# Machine-learning estimates for real and hypothetical materials

* Ba4 Ge2 Mg1 N6 in Fddd: ML-HSE06 high-frequency dielectric constant ε<sub>∞</sub> 5.3
* In–Al–Ga–O glass (17.2 at.% In, 14 at.% Al, 8.8 at.% Ga and 60 at.% O): ML-r²SCAN+rVV10 (remark: a learned potential made the glass) density 5.3 g/cc
* CuAl3P2Te2 in P-4m2, P vacancy: ML-DD-RSH-CAM (remark: further charges may be stable) (0/−1) thermodynamic transition level above the valence band edge 0.9 eV
* Pd<sub>5</sub>SnP (palladium tin phosphide) in P4/mmm, (102)-oriented surface: ML-r2SCAN work function φ 4.6 eV